Machine-learning estimates for real and hypothetical materials (not calculations).

| Compound | Symmetry | Theory | low-frequency dielectric constant |
|---|---|---|---|
| silver cadmium gallium selenide AgCdGaSe3 | Cm | ML-r²SCAN and r²SCAN+rVV10 | 10.9 |